Estimated by a model fitted to DFT

| compound | theory | remark | work of separation [J/m²] |
|---|---|---|---|
| orthorhombic SrRuO₃(010) grown on cubic LaAlO₃(110) | surrogate r2SCAN+rVV10 | this method failed a lab check: work of separation | 1.37 |
| fcc Au(100) grown on orthorhombic CaCl₂(010) | surrogate r2SCAN+rVV10 | this method failed a lab check: work of separation | 0.45 |
| tetragonal InPS₄(100) grown on tetragonal Cu₂CdGeSe₄(001) | surrogate r2SCAN+rVV10 | - | 0.27 |
| cubic Rb₂PbCl₆(111) grown on hexagonal CdSe(10-10) | surrogate r2SCAN+rVV10 | - | 0.27 |
| cubic YSe(100) grown on rhombohedral Al₄C₃(0001) | surrogate r2SCAN+rVV10 | this method failed a lab check: work of separation | 0.63 |
| monoclinic HfZrO₄(001) [ferroelectric hafnia (100)] grown on rock-salt HoN(100) | surrogate r2SCAN+rVV10 | - | 1.68 |
| bcc K(100) grown on bcc Li(110) | surrogate r2SCAN+rVV10 | - | 0.37 |
| tetragonal PbClF(001) grown on cubic CsHgF₃(100) | surrogate r2SCAN+rVV10 | - | 0.42 |
| MAX-phase Zr₂InN(0001) grown on tetragonal Zr₂Ni(101) | surrogate r2SCAN+rVV10 | - | 3.23 |
| B2 YAg(110) grown on β-ThCl₄(101) | surrogate r2SCAN+rVV10 | this method failed a lab check: work of separation | 0.81 |
| α-Ti₂Se(010) grown on trigonal Er₂O₂Se(0001) | surrogate r2SCAN+rVV10 | this method failed a lab check: work of separation | 1.86 |
| Pm-3m LaZn(110) on Fd-3m LaRh2(100) | surrogate r2SCAN+rVV10 | - | 2.77 |